Machine-learning estimates, not calculations

Task: estimate the ML-HSE06 result for the Ba-on-Ga substitution directly beside La on the Ga sublattice in monoclinic Ga2O3.
Answer: fixed-charge binding energy (q = -1) 0.27 eV

Q: What does ML-predicted HSE06 give for Al on Ge's site next to interstitial Na in diamond-cubic Ge?
A: The binding energy, neutral complex from neutral partners is 1.13 eV.

Q: What does ML-HSE06 give for Al at a site normally held by Y directly beside the Cl_O substitutional defect in C-type Y2O3?
A: The charge-neutral pair binding energy is 1.28 eV.

Task: estimate the ML-estimated HSE06 result for the nearest-neighbour pair of substitutional C on the O site and the Na_Hf substitutional defect in monoclinic HfO2 (P21/c).
Answer: association energy for C_O(+6) + Na_Hf(-3) → C_O–Na_Hf(+3) 4.64 eV

Q: What does estimated HSE06 give for N substituting for Si immediately neighbouring the Mn_Si substitutional defect in diamond cubic Si (Fd-3m)?
A: The binding energy with pair and constituents neutral is 1.61 eV.

Task: estimate the estimated HSE06 result for O at a site normally held by C in the first coordination shell of substitutional S on the C site in 3C-SiC (F-43m).
Answer: Fermi-level-dependent binding energy at the valence band's top -1.75 eV

Task: estimate the surrogate HSE06 result for the C_B-Nb_B complex in bulk hexagonal BN.
Answer: binding energy in the neutral charge state 0.83 eV

Task: estimate the ML-estimated HSE06 result for a single Ga vacancy immediately neighbouring Sr substituting for In in InGaZnO4 (P2/m) (an ordered alloy).
Answer: binding energy evaluated at mid-gap 0.58 eV

Q: What does ML-estimated HSE06 give for interstitial N directly beside Sn substituting for Ga in wurtzite GaN?
A: The charge-neutral pair binding energy is 1.28 eV.

Q: What does ML-HSE06 give for the La-on-Ga substitution paired with the Cu_Ga substitutional defect at nearest-neighbour distance in zinc-blende GaAs?
A: The binding energy (positive if they attract) (between neutral defects) is 0.25 eV.

Task: estimate the surrogate HSE06 result for a P_Si substitution beside As on the N site in beta-Si3N4 (P63/m).
Answer: binding energy (positive if they attract) (As_N(0) + P_Si(+1) → As_N–P_Si(+1)) 0.67 eV

Q: What does ML-HSE06 give for a complex of substitutional As on the N sublattice and B replacing an Al atom in wurtzite AlN?
A: The binding energy (Fermi level at the valence band's top) is 1.94 eV.

Task: estimate the ML-predicted HSE06 result for yttrium in place of one zinc atom paired with a vacancy on the zinc site in wurtzite ZnO (P63mc).
Answer: binding energy with the Fermi level at mid-gap 1.29 eV

Task: estimate the ML-predicted HSE06 result for the Be_Si-Ga_Si complex in zinc-blende SiGe (an ordered alloy).
Answer: complex binding energy for total charge -3 -0.62 eV

Q: What does surrogate HSE06 give for the Be-on-Ga substitution in the first coordination shell of substitutional N on the P site in cubic GaP?
A: The binding energy (positive if they attract) (Be_Ga(-1) + N_P(0) → Be_Ga–N_P(-1)) is 0.06 eV.

Task: estimate the surrogate HSE06 result for a complex of a single B atom replacing Si and an extra C atom between lattice sites at nearest-neighbour separation in quartz (SiO2) (P3221).
Answer: binding energy for B_Si(-1) + C_i(0) → B_Si–C_i(-1) 1.03 eV

Task: estimate the estimated HSE06 result for a complex of a single In atom replacing Be and the Ag_Be substitutional defect at nearest-neighbour separation in wurtzite BeO.
Answer: binding energy (positive if they attract) (Ag_Be(-1) + In_Be(-1) → Ag_Be–In_Be(-2)) 0.13 eV

Q: What does ML-estimated HSE06 give for B on La's site next to Hf on Al's site in rhombohedral LaAlO3?
A: The complex binding energy for total charge -2 is 1.15 eV.

Task: estimate the ML-HSE06 result for substitutional P on the O site and interstitial Li side by side in baddeleyite (ZrO2).
Answer: binding energy (attraction positive) for P_O(+3) + Li_i(+1) → P_O–Li_i(+4) -0.1 eV

Q: What does ML-predicted HSE06 give for the N_O-F_i pair in sapphire (Al2O3)?
A: The Fermi-level-dependent binding energy at the conduction band's bottom is -0.35 eV.

Task: estimate the surrogate HSE06 result for Bi occupying one C site directly beside Cu at an interstitial site in cubic diamond (C).
Answer: binding energy with the Fermi level at mid-gap 0.3 eV

Q: What does estimated HSE06 give for Sr on the Hf sublattice immediately neighbouring In on the Hf sublattice in Hf0.5Zr0.5O2 in hafnia's polar orthorhombic form, with Hf and Zr in alternate (001) planes?
A: The binding energy (positive if they attract) (between neutral defects) is 0.61 eV.

Task: estimate the estimated HSE06 result for the Y-on-Si substitution paired with the H interstitial at nearest-neighbour distance in HfSiO4 (I41/amd).
Answer: fixed-charge binding energy (q = -2) -0.05 eV

Task: estimate the ML-estimated HSE06 result for one Na atom in place of a host Ge atom in the first coordination shell of the Ca-on-Ge substitution in rutile GeO2 (P42/mnm).
Answer: binding energy of the -3 complex 0.4 eV

Task: estimate the ML-HSE06 result for a complex of a silver atom occupying a titanium site and a Sr_Ti substitution in rutile (TiO2).
Answer: binding energy (attraction positive) for Ag_Ti(0) + Sr_Ti(0) → Ag_Ti–Sr_Ti(0) 0.64 eV

Task: estimate the surrogate HSE06 result for substitutional As on the O site in the first coordination shell of S at a site normally held by O in orthorhombic Si2N2O.
Answer: binding energy in the neutral charge state 0.33 eV